Estimates, from a fitted model

ML-estimated band gap energy [eV]:
Na3Ga8Sb3As6 | 0.84
Rb2AgPS3.98O0.02 | 2.65
RbBe0.98Ba0.02H3 [P2_1/c] | 5.27
GdCrS3 [Pnma] | 1.09
KTa2.7P0.3Te2O12 | 3.96
LiSc2IrO6 | 0.69
Cu3PSeO3 | 2.13
EuInCuS3 | 1.99